Estimates, from a fitted model

# ML-estimated band gap [eV]
BaTi0.08La1.92NiO5, 2.4
Cd1 Nb2 O6 (space group C2/c), 3.7
As1 O2 Tl1, 2.8
W0.98Fe0.02S2, 2.0
FeBiS2.95Se0.05O9, 2.6
Co2.07Fe0.93Sn2S2, 0.18
Rb0.95Cs0.05TbS2, 3.7
BaB5.4Al0.6 (space group Pm-3m), 2.2
PTa0.95Nb0.05Se3, 0.9
S6 Sn1 V2, 0.61
As1 Gd1 Mg1 O1, 1.9
Al0.8Ga0.2N, 5.3
Ni0.16Cd3.84Sb3, 0.47
Ca3GeBr2S4, 3.1
Co1 Eu1 N5 O10, 2.4
B1 Gd1 O2 Se1, 3.2